At the ML-r2SCAN meta-GGA level, BaPd4In4 (P4_2/nmc) shows an ε2^inter(1.25 eV) of 25.

According to ML-r2SCAN meta-GGA, Ti2TcGe6Pb3 (F-43m) has an ε2^inter(1.25 eV) of 37.

According to ML-r2SCAN meta-GGA, Mg2Al (P-62m) has an ε2^inter(1.25 eV) of 58.

According to ML-r2SCAN meta-GGA, W2Pd3Rh4 (C2/m) has an ε2^inter(1.25 eV) of 52.

According to ML-r2SCAN meta-GGA, Hf12Zr8Cu5Pd10 (Cmmm) has an ε2^inter(1.25 eV) of 35.

At the ML-r2SCAN meta-GGA level, Ba2Ru3In6 (P-62m) shows an ε2^inter(1.25 eV) of 30.

At the ML-r2SCAN meta-GGA level, Ti2MnIr2AgAl2 (P-4m2) shows an ε2^inter(1.25 eV) of 18.

According to ML-r2SCAN+rVV10, Sc4SnSSe2 (P2/m) has an ε2^inter(1.25 eV) of 12.